Hf(0001) on SrHfO3(001) (orthorhombic perovskite structure) by ML-r2SCAN+rVV10 with HSE06 band edges => Schottky barrier to the conduction band 1.05 eV
Ga(010)/LiGaO₂(010) by ML-r2SCAN+rVV10 with HSE06 band edges => Schottky barrier to the conduction band 1.36 eV
RuAl(110)/YAlO₃(100) by ML-r2SCAN+rVV10 with HSE06 band edges => Schottky barrier to the conduction band 3.28 eV
Nb(110)/ZnGa₂O₄(001) by ML-r2SCAN+rVV10 with HSE06 band edges => Schottky barrier to the conduction band 0.34 eV